Surrogate-model predictions

SiC [F-43m], Ni_C bound to a nearest-neighbour C vacancy carrying total charge 0, 3C
functional: ML-predicted r2SCAN
energy barrier for diffusion (excluding formation): 4.96 eV

AlN [P63mc], interstitial Hf atoms carrying total charge +4, wurtzite
functional: ML-HSE06
migration barrier: 1.87 eV

ZrO2, Cd interstitial, q = +2, monoclinic
functional: surrogate r2SCAN
long-range migration barrier: 2.38 eV

bulk 2H-WS2, interstitial Sb atoms [-1]
functional: ML-r2SCAN
migration barrier: 1.1 eV

YOF [R-3m], migration of interstitial Pt, rhombohedral, charge +2
functional: estimated HSE06
long-range migration barrier: 2.11 eV

wurtzite BeO, diffusing Sb interstitials, q = -1
functional: surrogate r2SCAN
migration barrier: 1.33 eV

GeO2 [P42/mnm], vanadium migration by the interstitial mechanism, rutile, charge +5
functional: ML-estimated r2SCAN
migration barrier: 0.88 eV

HfO2, O-site P with an adjacent O vacancy with charge -1, polar orthorhombic
functional: estimated HSE06
diffusion barrier: 2.97 eV

Si [Fd-3m], vacancy-mediated Ti diffusion, diamond-cubic, on Si's site, paired with a vacancy of Si, charge +1
functional: ML-estimated r2SCAN
migration barrier: 1.91 eV

GaAs [F-43m], vacancy-mediated Cl_As (V_As partner), q = +1, zinc-blende
functional: ML-predicted r2SCAN
migration barrier: 2.6 eV

GaN [P63mc], interstitial Fe atoms [0], wurtzite
functional: ML-r2SCAN
diffusion barrier: 0.96 eV

germanium, W_Ge-V_Ge pair with charge 0
functional: ML-predicted r2SCAN
migration barrier: 1.84 eV

ZnS, Co(i) [0], zinc-blende
functional: ML-estimated r2SCAN
migration barrier: 0.41 eV

TiO2, Mn_int in the +3 charge state, rutile
functional: ML-r2SCAN
migration barrier: 1.13 eV

Si3N4, interstitial Hf atom carrying total charge +4, β-phase
functional: ML-r2SCAN
hopping barrier for long-range diffusion: 0.8 eV

bixbyite Sc2O3, F atom at an interstitial site in the +1 charge state
functional: ML-predicted r2SCAN
migration enthalpy: 2.16 eV

NiSi2 [Fm-3m], substitutional Bi on the Ni sublattice diffusing with a Ni vacancy, fluorite-type
functional: ML-r2SCAN
migration barrier: 3.58 eV

fluorite-type CoSi2, Cl_Co–V_Co pair
functional: estimated r2SCAN
migration barrier: 2.75 eV

La2O3 [P-3m1], -3 state of the Lu_La–V_La complex, hexagonal
functional: ML-estimated r2SCAN
kinetic barrier to long-range diffusion: 1.87 eV

WSe2, As atom at an interstitial site carrying total charge +1, bulk 2H
functional: ML-estimated HSE06
migration enthalpy: 1.02 eV

GaSb, interstitial Zr in the +2 charge state, zinc-blende
functional: ML-r2SCAN
kinetic barrier to long-range diffusion: 1.45 eV

ZnTe [F-43m], interstitial La diffusion, zinc-blende, charge +3
functional: ML-predicted r2SCAN
migration energy: 1.28 eV

orthorhombic Si2N2O, Bi(i)(+1)
functional: ML-estimated HSE06
rate-limiting migration barrier: 1.02 eV

diamond, As_C + V_C complex in charge state 0
functional: ML-HSE06
migration energy: 8.35 eV

CdTe [F-43m], Te-site Br with an adjacent Te vacancy, q = +2, zinc-blende
functional: surrogate r2SCAN
rate-limiting migration barrier: 1.33 eV

MgO, -2 state of Nb(Mg) diffusing via V(Mg), rock-salt
functional: ML-estimated r2SCAN
migration energy: 2.68 eV

Al2O3 [R-3c], vacancy-mediated S diffusion, corundum, on O's site, paired with a vacancy of O, charge -2
functional: surrogate HSE06
migration barrier: 5.32 eV

NiSi, Fe_Si + V_Si complex, orthorhombic
functional: ML-r2SCAN
migration enthalpy: 1.76 eV

LiTaO3 [R3c], In migration by the interstitial mechanism, rhombohedral, charge +1
functional: ML-predicted r2SCAN
kinetic barrier to long-range diffusion: 1.07 eV

AlAs, 0 state of interstitial Ge atoms, zinc-blende
functional: estimated r2SCAN
migration barrier: 0.96 eV

InGaAs2, Ru(i), q = 0, ordered zinc-blende
functional: ML-r2SCAN
long-range migration barrier: 0.6 eV

TiSi2 [Fddd], Sn migration by the vacancy mechanism, C54, on Si's site, paired with a vacancy of Si
functional: estimated r2SCAN
long-range migration barrier: 1.1 eV